Estimates, from a fitted model

# ML-estimated volume per atom [Å³]; ML-estimated nanoindentation hardness [HV]; ML-estimated Young modulus [GPa]; ML-estimated thermal conductivity λ [W/(m K)]
Rb3As2H3O12 (P21/c) | 15.25 152 27 0.97
PdAl<sub>2</sub>La | 20.7 517 100 17.7
Sc<sub>3</sub>La<sub>5</sub>O<sub>12</sub> | 14.20 789 190 3.43
CaBaB<sub>5</sub>H<sub>2</sub>ClO<sub>10</sub> | 11.05 489 90 1.97
Mo<sub>3</sub>Pb<sub>2</sub>N | 17.19 447 150 8.1
La12Nd2Mg4Nb3Ga9 | 26.9 337 68 1.19
Li<sub>2</sub>Y<sub>5</sub>B<sub>6</sub> | 16.20 794 120 21.2
WNiLuNaO<sub>6</sub> | 11.21 796 180 2.50
Nb<sub>2</sub>Mn<sub>3</sub>O<sub>8</sub> | 11.61 681 150 2.69
RbMg<sub>4</sub>B<sub>3</sub>O<sub>9</sub> | 11.11 725 120 3.46
As<sub>3</sub>H<sub>9</sub>C<sub>4</sub>N<sub>5</sub>Cl<sub>3</sub> | 13.55 115 15 1.88
ZnCu<sub>3</sub>H<sub>6</sub>Cl<sub>1.88</sub>Hg<sub>0.12</sub>O<sub>6</sub> | 10.75 295 58 2.05
Ca<sub>2</sub>Sr<sub>2</sub>B<sub>4</sub>O<sub>10</sub> | 12.21 578 100 2.38
InLa<sub>3</sub>Se<sub>6</sub> | 27.0 262 72 0.81
SrAl<sub>2</sub>S<sub>14</sub>C<sub>2</sub>H<sub>12</sub> | 17.71 124 18 1.13
PtNiZnS<sub>4</sub> | 17.08 444 100 3.01